1. magnesium oxide (110)–CuPd(110) interface: ML-r2SCAN+rVV10 with HSE06 band edges barrier height Φ_Bn 3.5 eV
2. yttrium orthoaluminate (010)–platinum(111) interface: ML-r2SCAN+rVV10 with HSE06 band edges barrier height Φ_Bn 4.6 eV
3. yttrium phosphate (100)–aluminum(001) interface: ML-r2SCAN+rVV10 with HSE06 band edges barrier height Φ_Bn 3.0 eV
4. Cd(0001) on HfO2(001) (baddeleyite structure): ML-r2SCAN+rVV10 with HSE06 band edges barrier height Φ_Bn 1.3 eV
5. calcium fluoride (110)–platinum(111) interface: ML-r2SCAN+rVV10 with HSE06 band edges barrier height Φ_Bn 5.6 eV
6. Cr(110) on BaF2(111) (fluorite structure): ML-r2SCAN+rVV10 with HSE06 band edges barrier height Φ_Bn 2.4 eV
7. thorium dioxide (110)–copper(001) interface: ML-r2SCAN+rVV10 with HSE06 band edges barrier height Φ_Bn 3.0 eV
8. RuAl(110) on BaSO4(100) (baryte structure): ML-r2SCAN+rVV10 with HSE06 band edges barrier height Φ_Bn 3.2 eV
9. Ta(110) on ZnAl2O4(001) (spinel structure): ML-r2SCAN+rVV10 with HSE06 band edges barrier height Φ_Bn 1.9 eV
10. baddeleyite-structured hafnium oxide (−111)–Pt3Sn(111) interface: ML-r2SCAN+rVV10 with HSE06 band edges barrier height Φ_Bn 2.5 eV
11. lanthanum oxybromide (001)–titanium nitride (001) interface: ML-r2SCAN+rVV10 with HSE06 band edges barrier height Φ_Bn 0.5 eV
12. lanthanum oxyorthosilicate (−101)–zinc(0001) interface: ML-r2SCAN+rVV10 with HSE06 band edges barrier height Φ_Bn 2.7 eV
13. brookite-structured titanium dioxide (001)–sodium(110) interface: ML-r2SCAN+rVV10 with HSE06 band edges barrier height Φ_Bn 0.2 eV
14. Sn-terminated calcium stannate (010)–titanium(0001) interface: ML-r2SCAN+rVV10 with HSE06 band edges barrier height Φ_Bn 0.6 eV
15. lithium tantalate (11−20)–palladium(001) interface: ML-r2SCAN+rVV10 with HSE06 band edges barrier height Φ_Bn 1.9 eV
16. zinc gallate (001)–iridium(001) interface: ML-r2SCAN+rVV10 with HSE06 band edges barrier height Φ_Bn 1.4 eV
17. scandium oxide (110)–vanadium(110) interface: ML-r2SCAN+rVV10 with HSE06 band edges barrier height Φ_Bn 1.3 eV
18. sodium chloride (001)–potassium(110) interface: ML-r2SCAN+rVV10 with HSE06 band edges barrier height Φ_Bn 0.9 eV
19. barium oxide (110)–tin(100) interface: ML-r2SCAN+rVV10 with HSE06 band edges barrier height Φ_Bn 0.4 eV
20. Al2SiO5(101)–nickel monoaluminide (110) interface: ML-r2SCAN+rVV10 with HSE06 band edges barrier height Φ_Bn 2.7 eV
21. magnesium orthosilicate (100)–CuPd(110) interface: ML-r2SCAN+rVV10 with HSE06 band edges barrier height Φ_Bn 3.8 eV
22. strontium molybdate (112)–platinum(111) interface: ML-r2SCAN+rVV10 with HSE06 band edges barrier height Φ_Bn 1.9 eV
23. Al3Sc(111) on Sr-ended SrHfO3(010) (orthorhombic perovskite structure): ML-r2SCAN+rVV10 with HSE06 band edges barrier height Φ_Bn 1.6 eV
24. Co(0001) on BaF2(111) (fluorite structure): ML-r2SCAN+rVV10 with HSE06 band edges barrier height Φ_Bn 3.3 eV
25. tin monoxide (001)–titanium aluminide (101) interface: ML-r2SCAN+rVV10 with HSE06 band edges barrier height Φ_Bn -0.2 eV
26. lanthanum gallate (120)–osmium(0001) interface: ML-r2SCAN+rVV10 with HSE06 band edges barrier height Φ_Bn 2.6 eV
27. lithium phosphate (110)–titanium(0001) interface: ML-r2SCAN+rVV10 with HSE06 band edges barrier height Φ_Bn 3.2 eV
28. magnesium orthosilicate (100)–ruthenium aluminide (110) interface: ML-r2SCAN+rVV10 with HSE06 band edges barrier height Φ_Bn 3.3 eV
29. yttrium oxide (110)–bismuth(0001) interface: ML-r2SCAN+rVV10 with HSE06 band edges barrier height Φ_Bn 3.1 eV
30. lanthanum scandate (100)–nickel(001) interface: ML-r2SCAN+rVV10 with HSE06 band edges barrier height Φ_Bn 2.3 eV
31. barium tungstate (101)–CuAu(101) interface: ML-r2SCAN+rVV10 with HSE06 band edges barrier height Φ_Bn 3.1 eV
32. Pd(111) on Nb2O5(100) (B-type pentoxide structure): ML-r2SCAN+rVV10 with HSE06 band edges barrier height Φ_Bn 0.6 eV